Machine-learning estimates, not calculations

{"compound": "hexagonal La2O3", "space_group": "P-3m1", "system": "Ca on La's site next to Li on La's site", "method": "estimated HSE", "complex binding energy (neutral pair from neutral constituents, energy cost of separating the pair) [eV]": 0.8}
{"compound": "ferroelectric orthorhombic HfO2", "system": "nearest-neighbor Vac_{O}–Be_{Hf} pair", "method": "ML-estimated HSE", "remark": "shallow levels aren't counted", "E(2-/4-) - E_VBM [eV]": 5.72}
{"compound": "Y3Al5O12", "space_group": "Ia-3d", "system": "Sb diffusing interstitially, garnet, 3+ charge state", "method": "estimated r²SCAN", "migration barrier [eV]": 1.15}
{"compound": "beta-Si3N4", "system": "nearest-neighbor Sb_{Si}–O_{N} pair", "method": "ML-estimated HSE", "remark": "shallow levels aren't counted", "E(2+/0) - E_VBM [eV]": 1.91}
{"compound": "α-Al2O3", "system": "nearest-neighbor N_{i}–F_{O} pair", "method": "ML-estimated HSE", "complex binding energy ((F_{O}–N_{i})³⁺ formed from F_{O}⁺ + N_{i}²⁺, energy cost of separating the pair) [eV]": -0.57}
{"compound": "2H-WS2", "space_group": "P63/mmc", "system": "B on W's site next to Be on W's site", "method": "estimated HSE", "complex binding energy ((B_{W}–Be_{W})²⁻ formed from B_{W}⁻ + Be_{W}⁻, energy cost of separating the pair) [eV]": 0.16}
{"compound": "ZnSe", "system": "Si–vacancy pair moving on the Se sublattice, 2- charge state", "method": "ML-r²SCAN", "migration barrier [eV]": 2.37}
{"compound": "rutile GeO2", "system": "nearest-neighbor Sb_{Ge}–La_{Ge} pair", "method": "ML-estimated HSE", "complex binding energy (Fermi level at the valence band maximum, energy cost of separating the pair) [eV]": -0.16}
{"compound": "zinc-blende CdTe", "space_group": "F-43m", "system": "P on Te's site next to interstitial O", "method": "ML-predicted HSE", "complex binding energy (neutral pair from neutral constituents, energy cost of separating the pair) [eV]": 0.88}
{"compound": "β-Ga2O3", "space_group": "C2/m", "system": "Mo on Ga's site next to interstitial C", "method": "estimated HSE", "complex binding energy (Fermi level in the middle of the gap, energy cost of separating the pair) [eV]": -0.5}
{"compound": "cubic Y2O3", "space_group": "Ia-3", "system": "Lu on Y's site next to a vacancy of O", "method": "ML-HSE", "complex binding energy ((Lu_{Y}–Vac_{O})⁰ formed from Lu_{Y}⁰ + Vac_{O}⁰, energy cost of separating the pair) [eV]": 0.06}
{"compound": "GaN", "system": "nearest-neighbor Y_{Ga}–C_{N} pair", "method": "ML-predicted HSE", "complex binding energy (Fermi level at the valence band maximum, energy cost of separating the pair) [eV]": 0.85}
{"compound": "CuAu-I ordered InGaAs2", "system": "nearest-neighbor Fe_{i}–Sc_{Ga} pair, compositionally ordered alloy", "method": "ML-predicted HSE", "complex binding energy ((Sc_{Ga}–Fe_{i})⁰ formed from Sc_{Ga}⁰ + Fe_{i}⁰, energy cost of separating the pair) [eV]": 0.16}
{"compound": "HfZrO4", "space_group": "Pc", "system": "Li on Zr's site next to interstitial Na, an ordered alloy", "method": "ML-HSE", "complex binding energy ((Li_{Zr}–Na_{i})⁰ formed from Li_{Zr}⁻ + Na_{i}⁺, energy cost of separating the pair) [eV]": 1.14}
{"compound": "bixbyite In2O3", "space_group": "Ia-3", "system": "nearest-neighbor Na_{i}–F_{O} pair", "method": "surrogate HSE", "complex binding energy ((F_{O}–Na_{i})²⁺ formed from F_{O}⁺ + Na_{i}⁺, energy cost of separating the pair) [eV]": -0.33}
{"compound": "monoclinic ZrO2", "space_group": "P21/c", "system": "Ag on Zr's site next to Lu on Zr's site", "method": "estimated HSE", "complex binding energy ((Ag_{Zr}–Lu_{Zr})²⁻ formed from Ag_{Zr}⁻ + Lu_{Zr}⁻, energy cost of separating the pair) [eV]": 0.16}
{"compound": "MgO", "system": "nearest-neighbor Li_{i}–Al_{Mg} pair", "method": "ML-estimated HSE", "complex binding energy ((Al_{Mg}–Li_{i})²⁺ formed from Al_{Mg}⁺ + Li_{i}⁺, energy cost of separating the pair) [eV]": -0.37}
{"compound": "4H-SiC", "system": "complex of a vanadium dopant on a Si site and a Be dopant on a Si site", "method": "surrogate HSE", "remark": "shallow levels aren't counted", "E(0/-) - E_VBM [eV]": 0.65}
{"compound": "GaAs", "system": "nearest-neighbor Ni_{i}–Se_{As} pair", "method": "estimated HSE", "complex binding energy (neutral pair from neutral constituents, energy cost of separating the pair) [eV]": 0.04}
{"compound": "diamond cubic Si", "space_group": "Fd-3m", "system": "interstitial Ni next to interstitial Si", "method": "ML-HSE", "complex binding energy (neutral pair from neutral constituents, energy cost of separating the pair) [eV]": 0.79}
{"compound": "zinc-blende SiGe", "space_group": "F-43m", "system": "complex of interstitial vanadium and an O dopant on a Ge site, compositionally ordered alloy", "method": "ML-HSE", "remark": "shallow levels aren't counted", "E(0/-) - E_VBM [eV]": 0.94}
{"compound": "C", "space_group": "Fd-3m", "system": "N on C's site next to interstitial O", "method": "ML-estimated HSE", "remark": "shallow levels aren't counted", "E(+/-) - E_VBM [eV]": 2.26}
{"compound": "α-quartz SiO2", "space_group": "P3_221", "system": "nearest-neighbor O_{i}–Li_{i} pair", "method": "ML-HSE", "complex binding energy ((Li_{i}–O_{i})⁻ formed from Li_{i}⁺ + O_{i}²⁻, energy cost of separating the pair) [eV]": 3.05}
{"compound": "fluorite CaF2", "system": "nearest-neighbor Cr_{i}–B_{Ca} pair", "method": "ML-estimated HSE", "complex binding energy ((B_{Ca}–Cr_{i})²⁻ formed from B_{Ca}⁻ + Cr_{i}⁻, energy cost of separating the pair) [eV]": 2.21}
{"compound": "wurtzite BeO", "system": "nearest-neighbor C_{i}–In_{Be} pair", "method": "ML-predicted HSE", "complex binding energy (neutral pair from neutral constituents, energy cost of separating the pair) [eV]": 3.49}
{"compound": "ZrSiO4", "space_group": "I41/amd", "system": "N on O's site next to interstitial Na", "method": "ML-predicted HSE", "remark": "shallow levels aren't counted", "E(6+/5+) - E_VBM [eV]": 0.47}
{"compound": "ZnO", "system": "Co diffusing interstitially, 1+ charge state", "method": "ML-r²SCAN", "migration barrier [eV]": 0.63}
{"compound": "HfSiO4", "space_group": "I4_1/amd", "system": "nearest-neighbor Vac_{O}–Fe_{Hf} pair", "method": "ML-HSE", "complex binding energy ((Fe_{Hf}–Vac_{O})⁻ formed from Fe_{Hf}⁻ + Vac_{O}⁰, energy cost of separating the pair) [eV]": 0.77}
{"compound": "ceria (CeO2)", "system": "nearest-neighbor Ti_{Ce}–C_{Ce} pair", "method": "surrogate HSE", "remark": "shallow levels aren't counted", "E(3-/4-) - E_VBM [eV]": 3.43}
{"compound": "hexagonal BN", "system": "nearest-neighbor Na_{B}–In_{B} pair", "method": "estimated HSE", "complex binding energy ((In_{B}–Na_{B})²⁺ formed from In_{B}⁺ + Na_{B}⁰ + h⁺, energy cost of separating the pair) [eV]": 1.91}
{"compound": "cassiterite (SnO2)", "system": "nearest-neighbor Si_{Sn}–Ca_{Sn} pair", "method": "ML-predicted HSE", "complex binding energy (neutral pair from neutral constituents, energy cost of separating the pair) [eV]": 1.09}
{"compound": "AlN", "system": "nearest-neighbor Be_{i}–C_{N} pair", "method": "surrogate HSE", "complex binding energy (Fermi level at the valence band maximum, energy cost of separating the pair) [eV]": -1.07}